Machine-learning estimates, not calculations

orthorhombic AgCuS(010)/fluorite CaF$_2$(110) was studied in ML-predicted r²SCAN+rVV10, where its work per unit area to separate the interface into two free surfaces equals 0.27 J/m².
tetragonal WSi$_2$(101)/hcp Os(10$\bar{1}$1) was studied in ML-predicted r²SCAN+rVV10, where its work per unit area to separate the interface into two free surfaces equals 5.31 J/m².
cubic RuAl(111)/trigonal Tm$_2$O$_2$S(0001) was studied in ML-predicted r²SCAN+rVV10 (remark: this method failed a lab check: work of separation), where its work per unit area to separate the interface into two free surfaces equals 1.99 J/m².
P-3m1 TiSe2(0001) on I-42d MgSiAs2(100) was studied in ML-predicted r²SCAN+rVV10 (remark: this method failed a lab check: work of separation), where its work per unit area to separate the interface into two free surfaces equals 0.45 J/m².
hexagonal WC(10$\bar{1}$1)/orthorhombic NbB(111) was studied in ML-predicted r²SCAN+rVV10, where its work per unit area to separate the interface into two free surfaces equals 5.67 J/m².
Within ML-predicted r²SCAN+rVV10, the Ti(0001)/C49-type TiSi$_2$(010) interface (remark: this method has passed no lab check, and failed one on pairs that react) is found to have a reversible work per unit area to separate the interface into two free surfaces of 4.66 J/m².
Within ML-predicted r²SCAN+rVV10, cubic La(100)/tetragonal TaO$_2$(100) is found to have a work per unit area to separate the interface into two free surfaces of 1.66 J/m².
zircon-type HfSiO$_4$(110)/tetragonal Rb$_2$HgO$_2$(001) was studied in ML-predicted r²SCAN+rVV10, where its work per unit area to separate the interface into two free surfaces equals 0.29 J/m².